Approximate values from a learned model for materials that may not exist (not simulated directly):

VS₂/ML ZrS₂ | ML-r2SCAN+rVV10 with HSE06 band edges (remark: this method failed a lab check) | ΦBn: 0.59 eV
Pt(100)/ML SnS₂ | ML-r2SCAN+rVV10 with HSE06 band edges (remark: this method failed a lab check) | ΦBn: 0.40 eV
PdTe₂/ML ZrSe₂ | ML-r2SCAN+rVV10 with HSE06 band edges (remark: this method failed a lab check) | ΦBn: 0.26 eV
Pt(100)/ML ZrNCl | ML-r2SCAN+rVV10 with HSE06 band edges (remark: this method failed a lab check) | ΦBn: 0.51 eV
1T-TaSe₂/ML Sb₂Te₃ | ML-r2SCAN+rVV10 with HSE06 band edges (remark: this method failed a lab check) | ΦBn: 0.39 eV
Hf(0001)/ML SnO | ML-r2SCAN+rVV10 with HSE06 band edges (remark: this method failed a lab check) | ΦBn: 1.60 eV
Cu(100)/ML TiS₃ | ML-r2SCAN+rVV10 with HSE06 band edges (remark: this method failed a lab check) | ΦBn: 0.20 eV
Ta(100)/ML SnS | ML-r2SCAN+rVV10 with HSE06 band edges (remark: this method failed a lab check) | ΦBn: 0.88 eV
Ta(111)/ML ZrS₂ | ML-r2SCAN+rVV10 with HSE06 band edges (remark: this method failed a lab check) | ΦBn: 0.61 eV
monolayer ZrNCl on NiSi2(110) | ML-r2SCAN+rVV10 with HSE06 band edges (remark: this method failed a lab check) | ΦBn: 0.27 eV
Ti₂CCl₂/ML WSSe (S side down) | ML-r2SCAN+rVV10 with HSE06 band edges (remark: this method failed a lab check) | ΦBn: 0.72 eV
As(0001)/ML Sb₂Te₃ | ML-r2SCAN+rVV10 with HSE06 band edges (remark: this method failed a lab check) | ΦBn: -0.11 eV